# Predictions of a model fitted to DFT (not calculations)

[ML-r²SCAN] Zn3Co4PdRu4 (space group Pmm2, orthorhombic): elastic stiffness C13 = 133 GPa
[ML-r²SCAN+U+rVV10] Cs3Rb21Co8Cl40 (space group P21, monoclinic): ΔE to next VB (same spin) = 0.001 eV
[ML-r²SCAN] Ga5Ge8Pd2Ru5 (space group P4/mmm, tetragonal): optical reflectivity R at 633 nm = 47.7 %
[ML-r²SCAN+U] Mn7O8 (space group Fm-3m, cubic): predicted minimum direct energy gap = 1.22 eV
[ML-r²SCAN+rVV10 with HSE06 band edges] CuAl(001) [C2/m]/CeO2(111) [Fm-3m] (remark: this method failed a lab check): p-SBH = 2.72 eV
[ML-r²SCAN] ZrMnCoLi (space group Pmmm, orthorhombic): minimum Drude plasma frequency over polarization directions = 2.67 eV
[ML-r²SCAN+rVV10 and r²SCAN] ZrTiS6 (space group Pm, monoclinic): maximum longitudinal piezoelectric strain coefficient = 1.8 pC/N
[ML-r²SCAN+rVV10 shifted to the HSE06 gap] Rb6MgBr8 (space group R-3, rhombohedral): static index of refraction (electronic only) = 1.65
[ML-r²SCAN+rVV10 and r²SCAN] Rb3Ag3As2 (space group R-3m, rhombohedral): electron polaron binding energy Ep = 13 meV
[ML-r²SCAN+rVV10] CsPbSe2S (space group Pbca), at 300 K: median vg of heat-carrying phonons = 1.198 km s⁻¹
[ML-r²SCAN] Ce6GeTe5 (space group C2/m, monoclinic): speed of sound (transverse waves) = 2.17 km s⁻¹
[ML-r²SCAN] Ca4PdAu3 (space group Pmm2): imaginary part of the interband dielectric function at 0.5 eV = 33.4